Estimates from a network trained on simulations for real and hypothetical materials:

At the ML-r2SCAN+rVV10 with HSE06 band edges level, a MgF2(100)/t-ZrO2(001) stack, fit 2 shows a valence-band edge of MgF2 above that of ZrO2 of -2.40 eV.
According to ML-r2SCAN+rVV10 with HSE06 band edges, 1L GeS in contact with Rh(100) (remark: this method failed a lab check) has an n-SBH of 0.76 eV.
At the ML-HSE06 + spin-orbit coupling level, the Ti0.90625Si0.09375/GaAs heterojunction on a (001) Si substrate (remark: this method failed a lab check) shows a valence-band edge of Si0.09375Ti0.90625 above that of GaAs of -0.61 eV.
At the ML-r2SCAN+rVV10 level, β-MoTe2(001) on a Cu2GeTe3(010) substrate (remark: this method failed a lab check) shows a work of separation of 0.23 J m-2.
According to ML-r2SCAN+rVV10, monoclinic MnK2P2S6 (No. 14) (remark: without LO-TO splitting) has a maximum zone-center phonon frequency (no LO-TO splitting) of 612 cm-1.
At the ML-DFT (r2SCAN) level, hexagonal Al2P3O9F3 (No. 176) (at 300 K) shows a phonon thermal conductivity of the isotopically pure crystal of 3.6 W/(m·K).
At the ML-HSE06 + spin-orbit coupling level, the In0.5Al0.125Ga0.375Sb/In0.6875Al0.3125As0.1875Sb0.8125 heterojunction on a (110) In0.75Ga0.25Sb substrate (remark: this method failed a lab check) shows a conduction-band edge of In0.6875Al0.3125As0.1875Sb0.8125 above that of In0.5Al0.125Ga0.375Sb of 0.02 eV.
At the ML-DFT (PBEsol) level, the (10-17) surface of Hf5C3N2 (R-3m) shows a workfunction of 3.25 eV.
At the ML-DFT (r2SCAN) level, tetragonal Ga15La12Sr4Sb5P4 (No. 113) shows a plasma frequency of 1.80 eV.
At the ML-r2SCAN+U level, the neutral oxygen vacancy in trigonal MoSb2O6 (No. 150) (O-rich) shows a formation enthalpy of 3.39 eV.
At the ML-RPBE level, the (101) facet of tetragonal Ni14BeIn intermetallic (No. 123) shows a DFT (RPBE) adsorption energy for N* of -0.29 eV.
According to ML-r2SCAN+rVV10, bilayer LuTeBr (remark: this method failed a lab check) has a work of separation of 0.225 J m-2.
According to ML-hybrid DFT (HSE06), the tellurium vacancy in triclinic Bi3TeS6 (No. 2) (remark: further charges may be stable) has a (0/-) thermodynamic transition level above the valence band edge of 0.62 eV.
According to ML-DFT (r2SCAN), amorphous Si0.86Al0.14O1.2N0.49 (remark: a learned potential made the glass) has a formation energy of -2.30 eV/atom.
According to ML-r2SCAN+U, rhombohedral InMg2AsO6 (No. 146) has a mh of 5.1 m_e.
According to ML-DFT (r2SCAN), monoclinic Tm5Os2W12 intermetallic (No. 12) has a K0 of 201 GPa.